Calculated results with some random noise added

1. wurtzite GaN (space group No. 186), fluorine–zinc defect pair (F_N–Zn_Ga): approximate HSE binding energy (isolated defects minus complex) for Fermi energy at the conduction band edge 0.47 eV
2. alpha-quartz SiO2, boron–magnesium defect pair (B_Si–Mg_Si): approximate HSE (remark: B_Si–Mg_Si(-3) may not be converged) (2-/3-) charge transition level below the CBM 2.27 eV
3. zinc-blende GaAs (space group F-43m), C on As's site next to Si on As's site: approximate HSE binding energy (isolated defects minus complex) for neutral defects -0.84 eV
4. beta-Ga2O3, beryllium–zinc defect pair (Be_Ga–Zn_Ga): approximate HSE binding energy (isolated defects minus complex) for (Be_Ga–Zn_Ga)^0 from Be_Ga^0 + Zn_Ga^0 0.68 eV
5. cubic Y2O3 (space group No. 206), aluminum–aluminum defect pair (Al_Y–Al_Y): approximate HSE binding energy (isolated defects minus complex) for (Al_Y–Al_Y)^0 from Al_Y^0 + Al_Y^0 0.13 eV
6. HfO2 (space group No. 14), diffusion of interstitial silver, monoclinic, q = +2, unpaired electrons: 1: approximate HSE migration barrier within the (1 0 0) plane 3.36 eV
7. B1 MgO, vacancy–hydrogen defect pair (V_Mg–H_i): approximate HSE (+/0) charge transition level above the VBM 0.52 eV
8. rutile GeO2, fluorine–hydrogen defect pair (F_O–H_i): approximate HSE binding energy (isolated defects minus complex) for Fermi energy at the conduction band edge -0.28 eV
9. HfZrO4 (space group No. 7), aluminum–scandium defect pair (Al_Hf–Sc_Hf), an ordered alloy: approximate HSE (remark: the host may rearrange around Al_Hf–Sc_Hf(+1); the host may rearrange around Al_Hf(+1)) binding energy (isolated defects minus complex) for (Al_Hf–Sc_Hf)^+ from Al_Hf^+ + Sc_Hf^0 1.22 eV
10. w-AlN, germanium–titanium defect pair (Ge_Al–Ti_Al): approximate HSE (2+/+) charge transition level above the VBM 2.9 eV
11. beta-Si3N4 (space group P63/m), interstitial O next to interstitial O: approximate HSE (remark: O_i–O_i can rearrange into a lower defect; the host may rearrange around O_i(-2)) binding energy (isolated defects minus complex) for (O_i–O_i)^2- from O_i^2- + O_i^0 1.5 eV
12. m-ZrO2, aluminum–magnesium defect pair (Al_Zr–Mg_Zr): approximate HSE (remark: the host may rearrange around Al_Zr–Mg_Zr(-1)) (-/3-) charge transition level above the VBM 1.5 eV